Machine-learning estimates, not calculations

Formula	Symmetry	Case	Theory	Result
beta-gallium oxide	-	(Sn(Ga)–Ba(Ga)) defect complex	estimated hybrid DFT (HSE06)	binding energy (positive if they attract) (between neutral defects) 3.34 eV
baddeleyite (zirconia)	-	(P(O)–Mg(Zr)) defect complex	surrogate hybrid DFT (HSE06)	binding energy (positive if they attract) (Mg_Zr(-2) + P_O(+7) → Mg_Zr–P_O(+5)) 3.96 eV
α-quartz silica	P3₂21, No. 154	(Ba(Si)–B(Si)) defect complex	ML-estimated hybrid DFT (HSE06)	binding energy (positive if they attract) (B_Si(0) + Ba_Si(0) → B_Si–Ba_Si(0)) 2.52 eV
carbon	Fd3̄m, No. 227	(O(C)–Cl(C)) defect complex	ML-estimated hybrid DFT (HSE06)	binding energy (positive if they attract) (Cl_C(+2) + O_C(0) → Cl_C–O_C(+2)) 4.74 eV
c-indium oxide	-	(Hᵢ–Na(In)) defect complex	ML-hybrid DFT (HSE06)	binding energy (positive if they attract) (between neutral defects) 2.88 eV
o-hafnium oxide	Pca2₁, No. 29	(P(Hf)–C(Hf)) defect complex	ML-predicted hybrid DFT (HSE06)	binding energy (positive if they attract) (C_Hf(-4) + P_Hf(-3) → C_Hf–P_Hf(-7)) 0.29 eV
4H-silicon carbide	-	(Liᵢ–Liᵢ) defect complex	estimated hybrid DFT (HSE06)	binding energy (positive if they attract) (between neutral defects) 1.51 eV
c-silicon	-	(Se(Si)–H(Si)) defect complex	ML-predicted hybrid DFT (HSE06)	binding energy (positive if they attract) (H_Si(-1) + Se_Si(+2) → H_Si–Se_Si(+1)) 1.3 eV
cubic scandium oxide	Ia3̄, No. 206	(Ga(Sc)–Ca(Sc)) defect complex	surrogate hybrid DFT (HSE06)	binding energy (positive if they attract) (Ca_Sc(-1) + Ga_Sc(-2) → Ca_Sc–Ga_Sc(-3)) -0.37 eV
wurtzite AlN	P63mc	Ag on Al's site next to Sc on Al's site	ML-hybrid DFT (HSE06)	binding energy (positive if they attract) (Ag_Al(-2) + Sc_Al(0) → Ag_Al–Sc_Al(-2)) 0.11 eV
h-boron nitride	-	(Lu(B)–C(N)) defect complex	ML-hybrid DFT (HSE06)	binding energy (positive if they attract) (C_N(-1) + Lu_B(0) → C_N–Lu_B(-1)) 0.16 eV
zinc-blende InP	F-43m	interstitial Be next to interstitial P	surrogate hybrid DFT (HSE06)	binding energy (positive if they attract) (Be_i(+2) + P_i(0) → Be_i–P_i(+2)) 0.66 eV
IGZO	P2/m, No. 10	(Oᵢ–Kᵢ) defect complex, an ordered alloy	surrogate hybrid DFT (HSE06)	binding energy (positive if they attract) (K_i(+1) + O_i(0) → K_i–O_i(+1)) 0.17 eV
α-quartz GeO2	P3121	W on Ge's site next to W on Ge's site	surrogate hybrid DFT (HSE06)	binding energy (positive if they attract) (W_Ge(0) + W_Ge(+1) → W_Ge–W_Ge(+1)) 0.7 eV
hexagonal lanthanum oxide	P3̄m1, No. 164	(Te(O)–Mg(La)) defect complex	ML-hybrid DFT (HSE06)	binding energy (positive if they attract) (Fermi level at mid-gap) 1.11 eV
ceria (CeO2)	Fm-3m	C on O's site next to interstitial Mn	ML-hybrid DFT (HSE06)	binding energy (positive if they attract) (C_O(+4) + Mn_i(+1) → C_O–Mn_i(+5)) 0.46 eV
wurtzite GaN	P63mc	Mg on Ga's site next to Sr on Ga's site	estimated hybrid DFT (HSE06)	binding energy (positive if they attract) (Fermi level at the valence band's top) 0.71 eV
theta-Al2O3	C2/m	Ba on Al's site next to La on Al's site	surrogate hybrid DFT (HSE06)	binding energy (positive if they attract) (between neutral defects) 0.48 eV
molybdenite (molybdenum disulfide)	P6₃/mmc, No. 194	(Nb(Mo)–Fe(Mo)) defect complex	estimated hybrid DFT (HSE06)	binding energy (positive if they attract) (Fermi level at the valence band's top) -0.13 eV
rutile SnO2	P42/mnm	Na on Sn's site next to Zn on Sn's site	estimated hybrid DFT (HSE06)	binding energy (positive if they attract) (Na_Sn(+1) + Zn_Sn(0) → Na_Sn–Zn_Sn(+1)) 1.75 eV
beta-silicon nitride	-	(Ti(Si)–Sn(Si)) defect complex	ML-hybrid DFT (HSE06)	binding energy (positive if they attract) (between neutral defects) -0.02 eV
zinc-blende gallium arsenide	-	(Kᵢ–B(Ga)) defect complex	ML-hybrid DFT (HSE06)	binding energy (positive if they attract) (Fermi level at the conduction band's bottom) -0.06 eV
Si2N2O	Cmc21	Mg on Si's site next to interstitial Be	ML-predicted hybrid DFT (HSE06)	binding energy (positive if they attract) (Mg_Si(-1) + Be_i(+2) → Mg_Si–Be_i(+1)) 2.92 eV
cubic boron arsenide	-	(Hᵢ–Ca(B)) defect complex	ML-hybrid DFT (HSE06)	binding energy (positive if they attract) (Ca_B(-1) + H_i(-1) → Ca_B–H_i(-2)) -0.22 eV
cuprous oxide	Pn3̄m, No. 224	(Niᵢ–Cl(O)) defect complex	surrogate hybrid DFT (HSE06)	binding energy (positive if they attract) (Fermi level at mid-gap) 0.26 eV
zinc-blende gallium phosphide	-	(V(P)–V(P)) defect complex	estimated hybrid DFT (HSE06)	binding energy (positive if they attract) (v_P(-1) + v_P(+1) → v_P–v_P(0)) 1.14 eV